# Estimates from a network trained on simulations (not calculations)

According to ML-HSE06 + SOC, the InₓAl₁₋ₓP (x = 0.375)–GaAs₁₋ₓPₓ (x = 0.125) heterointerface (substrate: AlAs₀.₆₈₇₅P₀.₃₁₂₅(001)) has an estimated energy gap of the first layer of 2.21 eV.

According to ML-HSE06 + SOC, In0.75Ga0.25As/GaSb on GaP0.1875Sb0.8125(001) has an estimated energy gap of the first layer of 0.377 eV.

At the ML-HSE06 + SOC level, the Al₀.₇₅Ga₀.₂₅As₀.₃₇₅Sb₀.₆₂₅–In₀.₁₂₅Al₀.₁₈₇₅Ga₀.₆₈₇₅As₀.₅₆₂₅Sb₀.₄₃₇₅ heterointerface (substrate: InP(001)) shows an estimated energy gap of the first layer of 1.40 eV.

According to ML-HSE06 + SOC, the In₀.₁₈₇₅Ga₀.₈₁₂₅As₀.₀₆₂₅Sb₀.₉₃₇₅–AlP₁₋ₓSbₓ (x = 0.5) heterointerface (substrate: GaAs(001)) has an estimated energy gap of the first layer of 0.354 eV.

At the ML-HSE06 + SOC level, the Al₀.₉₃₇₅Ga₀.₀₆₂₅As₀.₃₇₅Sb₀.₆₂₅–GaSb heterointerface (substrate: InAs(001)) shows an estimated energy gap of the first layer of 1.35 eV.

At the ML-HSE06 + SOC level, the InAs₁₋ₓPₓ (x = 0.0625)–AlP₁₋ₓSbₓ (x = 0.625) heterointerface (substrate: In₀.₉₃₇₅Al₀.₀₆₂₅As(001)) shows an estimated energy gap of the first layer of 0.349 eV.

At the ML-HSE06 + SOC level, the In₀.₅Ga₀.₅As₀.₅P₀.₅–Al₀.₃₁₂₅Ga₀.₆₈₇₅As₀.₄₃₇₅Sb₀.₅₆₂₅ heterointerface (substrate: GaAs(001)) shows an estimated energy gap of the first layer of 1.30 eV.

According to ML-HSE06 + SOC, the In₀.₂₅Ga₀.₇₅As₀.₂₅Sb₀.₇₅–InₓGa₁₋ₓSb (x = 0.1875) heterointerface (substrate: InAs(001)) has an estimated energy gap of the first layer of 0.325 eV.

According to ML-HSE06 + SOC, the GaAs₁₋ₓPₓ (x = 0.375)–Ge heterointerface (substrate: GaAs(110)) has an estimated energy gap of the first layer of 1.55 eV.

At the ML-HSE06 + SOC level, the Si₁₋ₓGeₓ (x = 0.71875)–Si₁₋ₓGeₓ (x = 0.34375) heterointerface (substrate: Si₀.₅Ge₀.₅(001)) shows an estimated energy gap of the first layer of 0.88 eV.

According to ML-HSE06 + SOC, In0.875Ga0.125P/Si0.15625Ge0.84375 on Ge(110) has an estimated energy gap of the first layer of 1.47 eV.

At the ML-HSE06 + SOC level, the InAs₁₋ₓPₓ (x = 0.4375)–In₀.₆₂₅Al₀.₃₁₂₅Ga₀.₀₆₂₅As₀.₅P₀.₅ heterointerface (substrate: In₀.₇₅Al₀.₂₅As(001)) shows an estimated energy gap of the first layer of 0.74 eV.

According to ML-HSE06 + SOC, the Hg₀.₅Mg₀.₅Se₀.₇₅Te₀.₂₅–ZnS₀.₁₂₅Se₀.₅Te₀.₃₇₅ heterointerface (substrate: Ge(110)) has an estimated energy gap of the first layer of 1.02 eV.

According to ML-HSE06 + SOC, ZnTe/InAs0.25P0.75 on ZnTe(001) has an estimated energy gap of the first layer of 1.98 eV.

At the ML-HSE06 + SOC level, ZnS0.5Te0.5/GaAs0.5625P0.4375 on In0.625Ga0.375P(001) shows an estimated energy gap of the first layer of 2.13 eV.

At the ML-HSE06 + SOC level, In0.4375Ga0.5625As/Al0.5625Ga0.4375As0.6875Sb0.3125 on In0.25Al0.75As(001) shows an estimated energy gap of the first layer of 0.74 eV.

At the ML-HSE06 + SOC level, ZnSe/In0.25Ga0.75As on InP(001) shows an estimated energy gap of the first layer of 1.91 eV.

At the ML-HSE06 + SOC level, Cd0.5625Mg0.4375Te/CdS0.125Se0.125Te0.75 on CdTe(001) shows an estimated energy gap of the first layer of 1.96 eV.

At the ML-HSE06 + SOC level, the AlAs₁₋ₓPₓ (x = 0.625)–InₓAl₁₋ₓAs (x = 0.25) heterointerface (substrate: InP₀.₆₂₅Sb₀.₃₇₅(001)) shows an estimated energy gap of the first layer of 0.76 eV.

According to ML-HSE06 + SOC, In0.125Al0.875P/In0.0625Ga0.9375As on GaAs(001) has an estimated energy gap of the first layer of 1.95 eV.

At the ML-HSE06 + SOC level, the Sn–Si₁₋ₓSnₓ (x = 0.0625) heterointerface (substrate: Si(001)) shows an estimated energy gap of the first layer of 0.215 eV.

At the ML-HSE06 + SOC level, the InₓAl₁₋ₓAs (x = 0.625)–In₀.₁₈₇₅Ga₀.₈₁₂₅As₀.₂₅Sb₀.₇₅ heterointerface (substrate: InP(110)) shows an estimated energy gap of the first layer of 1.16 eV.

At the ML-HSE06 + SOC level, In0.3125Ga0.6875As0.4375P0.5625/AlP on InP0.8125Sb0.1875(001) shows an estimated energy gap of the first layer of 0.63 eV.

At the ML-HSE06 + SOC level, the InₓGa₁₋ₓAs (x = 0.4375)–In₀.₂₅Al₀.₂₅Ga₀.₅As₀.₃₁₂₅P₀.₆₈₇₅ heterointerface (substrate: GaAs(001)) shows an estimated energy gap of the first layer of 0.79 eV.

At the ML-HSE06 + SOC level, the ZnSe–InₓGa₁₋ₓP (x = 0.0625) heterointerface (substrate: In₀.₃₇₅Ga₀.₆₂₅As(001)) shows an estimated energy gap of the first layer of 2.01 eV.

According to ML-HSE06 + SOC, the In₀.₂₅Al₀.₂₅Ga₀.₅Sb–InₓAl₁₋ₓSb (x = 0.25) heterointerface (substrate: In₀.₆₂₅Al₀.₃₇₅As(001)) has an estimated energy gap of the first layer of 0.72 eV.

According to ML-HSE06 + SOC, the InAs–InAs₁₋ₓSbₓ (x = 0.1875) heterointerface (substrate: InP(001)) has an estimated energy gap of the first layer of 0.330 eV.

According to ML-HSE06 + SOC, Al0.25Ga0.75As/GaP0.8125Sb0.1875 on GaP(001) has an estimated energy gap of the first layer of 1.57 eV.

According to ML-HSE06 + SOC, InAs0.9375Sb0.0625/Al0.25Ga0.75As0.6875Sb0.3125 on InP(001) has an estimated energy gap of the first layer of 0.228 eV.

According to ML-HSE06 + SOC, In0.6875Al0.3125As0.625P0.375/In0.5Al0.4375Ga0.0625As0.875Sb0.125 on InP(110) has an estimated energy gap of the first layer of 1.35 eV.

According to ML-HSE06 + SOC, the InₓAl₁₋ₓN (x = 0.1875)–AlₓGa₁₋ₓN (x = 0.5) heterointerface (substrate: Al₀.₁₈₇₅Ga₀.₈₁₂₅N(101̄0)) has an estimated energy gap of the first layer of 3.84 eV.

At the ML-HSE06 + SOC level, the InP₁₋ₓSbₓ (x = 0.4375)–InP heterointerface (substrate: GaSb(001)) shows an estimated energy gap of the first layer of 0.507 eV.